Surrogate-model predictions

We ran estimated r2SCAN+rVV10 on tetragonal NbTe4(100) covered by hexagonal TaSi2(10-10) and found that its interface separation energy is 1.54 J m-2.
We ran estimated r2SCAN+rVV10 on tetragonal CuAu(110) covered by orthorhombic PtSi(100) and found that its interface separation energy is 2.73 J m-2.
We ran estimated r2SCAN+rVV10 on Fm-3m CaS(100) on Fm-3m CaSe(100) and found that its interface separation energy is 1.22 J m-2.
When cubic AgI(100) covered by hexagonal CdS(10-10) is calculated with estimated r2SCAN+rVV10, the interface separation energy is 0.39 J m-2.